Machine-learning estimates, not calculations

Compound & Functional & Remark & Result \\
\hline
Fm-3m PtIn2(111) on P63/mcm Hf5Ge3(0001) & ML-predicted r2SCAN+rVV10 & - & interface separation energy 3.2 J m-2 \\
yttrium disilicide (10-10) (P6/mmm)/LaAsTe (001) (Pnma) interface & ML-predicted r2SCAN+rVV10 & this method failed a lab check: work of separation & interface separation energy 0.97 J m-2 \\
Ni(001) on WO2(111) (tugarinovite structure) & ML-predicted r2SCAN+rVV10 & this method has passed no lab check, and failed one on pairs that react & work of interfacial separation per unit area 2.42 J m-2 \\
P63/mmc ZrNi3(0001) on F-43m CdTe(111)B & ML-predicted r2SCAN+rVV10 & this method failed a lab check: work of separation & interface separation energy 1.92 J m-2 \\
cobalt disilicide (110) (Fm-3m)/Ba$_{2}$ZrS$_{4}$ (001) (I4/mmm) interface & ML-predicted r2SCAN+rVV10 & this method failed a lab check: work of separation & interface separation energy 0.96 J m-2 \\
erbium (10-10) (P6$_{3}$/mmc)/gold (100) (Fm-3m) interface & ML-predicted r2SCAN+rVV10 & - & interface separation energy 3.62 J m-2 \\
MgRh$_{2}$O$_{4}$ (100) (Fd-3m)/calcium selenide (100) (Fm-3m) interface & ML-predicted r2SCAN+rVV10 & - & interface separation energy 1.89 J m-2 \\
CuPd(110) on TiSi-ended Ti5Si3(10−11) (Mn5Si3 structure) & ML-predicted r2SCAN+rVV10 & this method has passed no lab check, and failed one on pairs that react & work of interfacial separation per unit area 3.78 J m-2 \\
Ti$_{5}$Si$_{4}$ (101) (P4$_{1}$2$_{1}$2)/Nb$_{4}$N$_{5}$ (001) (I4/m) interface & ML-predicted r2SCAN+rVV10 & - & interface separation energy 2.73 J m-2 \\
niobium triselenide (10-1) (P2$_{1}$/m)/AgScSe$_{2}$ (0001) (P-3m1) interface & ML-predicted r2SCAN+rVV10 & this method failed a lab check: work of separation & interface separation energy 0.62 J m-2 \\
P4/nmm SmSF(001) on P-43m Cu3TaS4(100) & ML-predicted r2SCAN+rVV10 & - & interface separation energy 0.76 J m-2 \\
R-3m PdCoO2(0001) on Fm-3m NdSb(100) & ML-predicted r2SCAN+rVV10 & - & interface separation energy 3.31 J m-2 \\